Q: What does ML-r2SCAN+rVV10 with HSE06 band edges give for the V$_\text{Y}$ defect in LaLi$_{4}$S$_{6}$Y [P$\bar{3}$] (remark: further charges may be stable)?
A: The E(0/-) - E$_{VBM}$ is 1.20 eV.